Estimates from a network trained on simulations for possibly hypothetical materials (not simulated directly).

[ML-r²SCAN] Sc6Co5Rh (Cmmm): reflectivity (450 nm) = 46 %
[ML-r²SCAN] Ba3Fe4In2 (C2/m): reflectivity (450 nm) = 46 %
[ML-r²SCAN] VNiPd2As2 (Pmc21): reflectivity (450 nm) = 48 %
[ML-r²SCAN] La2YMg3Ag3 (R-3m): reflectivity (450 nm) = 53 %
[ML-r²SCAN] SrTiIrAs2 (Amm2): reflectivity (450 nm) = 41 %
[ML-r²SCAN] LiMgSn22Au2 (R32): reflectivity (450 nm) = 67 %
[ML-r2SCAN+rVV10] Ca2YPt (Amm2): reflectivity (450 nm) = 46 %
[ML-r²SCAN] Pd3Rh5 (Cmmm): reflectivity (450 nm) = 75 %